compound & space group & method & formation energy [eV per atom] \\
\hline
GdNbO4 & Pnna & ML-HSE06 & -3.22 \\
NaV₂Se₄ & Imm2 & ML-r²SCAN & -0.99 \\